Approximate values from a learned model for known or invented materials.

[ML-r2SCAN] In5Sc5Y2Se5O5 [Amm2, orthorhombic]: phonon-limited resistivity at 300 K = 51 μΩ cm
[ML-r2SCAN] Sn2Ga2La3 [Immm, orthorhombic]: phonon-limited resistivity at 300 K = 82 μΩ cm
[ML-r2SCAN] Pt2Be6N [Fm-3m, cubic]: phonon-limited resistivity at 300 K = 17.5 μΩ cm
[ML-PBEsol] AlTaC2 [P63/mmc, hexagonal]: phonon-limited resistivity at 300 K = 45.9 μΩ cm
[ML-PBEsol + spin-orbit coupling] Mg8Ir2Bi [Cm]: phonon-limited resistivity at 300 K = 37.4 μΩ cm
[ML-PBEsol + spin-orbit coupling] SiTi2N3 [P4mm, tetragonal]: phonon-limited resistivity at 300 K = 22.8 μΩ cm
[ML-r2SCAN] Co3Ta4 [I4/mmm, tetragonal]: phonon-limited resistivity at 300 K = 31.3 μΩ cm
[ML-PBEsol] CoCaB [P4/nmm, tetragonal]: phonon-limited resistivity at 300 K = 19.1 μΩ cm
[ML-PBEsol] Al2GaB28 [P1, triclinic]: phonon-limited resistivity at 300 K = 64 μΩ cm
[ML-r2SCAN] Be4CuSc [Cmmm, orthorhombic]: phonon-limited resistivity at 300 K = 11.7 μΩ cm
[ML-r2SCAN] Ir3Ga [Pm-3m, cubic]: phonon-limited resistivity at 300 K = 30.5 μΩ cm
[ML-r2SCAN] Au2W3N [P4132, cubic]: phonon-limited resistivity at 300 K = 94 μΩ cm
[ML-PBEsol] Al3Zn2Ni7 [Fmmm, orthorhombic]: phonon-limited resistivity at 300 K = 7.6 μΩ cm
[ML-PBEsol] AuMn [P4/mmm, tetragonal]: phonon-limited resistivity at 300 K = 10.6 μΩ cm
[ML-r2SCAN] NbZr2Te2 [I4/mmm, tetragonal]: phonon-limited resistivity at 300 K = 35.8 μΩ cm
[ML-PBEsol] Fe6PGe [P4/mmm, tetragonal]: phonon-limited resistivity at 300 K = 29.4 μΩ cm
[ML-r2SCAN] Mn2ZrBC [Cmcm, orthorhombic]: phonon-limited resistivity at 300 K = 48 μΩ cm
[ML-PBEsol] RuGe [Pm-3m, cubic]: phonon-limited resistivity at 300 K = 7.0 μΩ cm
[ML-PBEsol] In5IrTb [P4/mmm, tetragonal]: phonon-limited resistivity at 300 K = 14.2 μΩ cm
[ML-PBEsol + spin-orbit coupling] Zn2PdCo [P4/mmm, tetragonal]: phonon-limited resistivity at 300 K = 6.8 μΩ cm
[ML-r2SCAN] Nb3SnSb3As2 [P-6]: phonon-limited resistivity at 300 K = 87 μΩ cm
[ML-r2SCAN] Co4YP2 [P42/mnm, tetragonal]: phonon-limited resistivity at 300 K = 57 μΩ cm
[ML-r2SCAN] Ni2GePd8Au2S4 [Pmn21]: phonon-limited resistivity at 300 K = 68 μΩ cm
[ML-PBEsol] Mo2WO8 [Cmmm, orthorhombic]: phonon-limited resistivity at 300 K = 17.5 μΩ cm
[ML-r2SCAN] SrPdPb [Pnma]: phonon-limited resistivity at 300 K = 44.5 μΩ cm
[ML-r2SCAN] Sn3PtRh2Y3 [P6/mmm, hexagonal]: phonon-limited resistivity at 300 K = 35.8 μΩ cm
[ML-r2SCAN] Ag2In14LaCa7 [P63mc, hexagonal]: phonon-limited resistivity at 300 K = 47 μΩ cm
[ML-PBEsol + spin-orbit coupling] YGe2Rh [Cmcm]: phonon-limited resistivity at 300 K = 29.9 μΩ cm
[ML-r2SCAN] Cu18Cl2O36F [R-3, rhombohedral]: phonon-limited resistivity at 300 K = 55 μΩ cm
[ML-r2SCAN] GaCuLa [P-62m, hexagonal]: phonon-limited resistivity at 300 K = 79 μΩ cm
[ML-r2SCAN] Zr3Hf2N5 [P63/mmc, hexagonal]: phonon-limited resistivity at 300 K = 50 μΩ cm
[ML-r2SCAN] Mg2LiRh5B2 [P4/mbm]: phonon-limited resistivity at 300 K = 12.8 μΩ cm